Within ML-r2SCAN on a learned potential's paths, interstitial H diffusion in tetragonal LaMn2Ge2H [I4mm, No. 107] (path: the easiest) is found to have a migration barrier E_m of 0.56 eV. Within ML-DFT (r2SCAN), the (10-11) surface of CaEuTe2 [R-3m] is found to have a DFT-r2SCAN adsorption energy of atomic sulfur of -1.18 eV. Within ML-r2SCAN+rVV10 with HSE06 band edges, Sm2O2Se (01-11)/NaCl (100), coincidence cell 2 (remark: 4f levels left out) is found to have a VBM of Sm2O2Se relative to NaCl of 2.85 eV. a (100)-oriented monoclinic Cu2ZnS3 surface [Cc, No. 9] was studied in ML-DFT (r2SCAN), where its E_vac − E_F equals 5.92 eV. Within ML-DFT (r2SCAN), amorphous Ta51Ge36Al13 oxide (remark: a learned potential made the glass) is found to have a static dielectric constant of 11.4. monoclinic ZrSn3Pb4O12 [Cm, No. 8] was studied in ML-r2SCAN+U, where its bulk modulus B equals 130 GPa. Within ML-r2SCANh, BaCaAlTaO6 [F-43m] is found to have a clamped-ion dielectric permittivity ε(∞) of 4.01. amorphous MgO–SiO2–Al2O3 (67.7 mol% MgO, 28.1 mol% SiO2, 4.2 mol% Al2O3) was studied in an ML model of a learned potential, where its mass density ρ_m equals 2.81 g/cc. Within ML-RPBE, a (211)-oriented cubic Ru3PdIn4 surface [Im-3m, No. 229] is found to have a RPBE-calculated adsorption energy E_ads for CO of -2.10 eV. amorphous ZrO2–WO3–In2O3 (71 mol% ZrO2, 21.5 mol% WO3, 7.5 mol% In2O3) was studied in ML-r2SCAN+rVV10 (remark: a learned potential made the glass), where its material density equals 5.95 g/cc. monolayer PtTe2 on IrTe2 was studied in ML-r2SCAN+rVV10 with HSE06 band edges (remark: this method failed a lab check), where its electron Schottky barrier equals 0.74 eV. orthorhombic Eu2AgZn3 [Fddd, No. 70] was studied in ML-DFT (r2SCAN), where its plasma frequency equals 3.11 eV.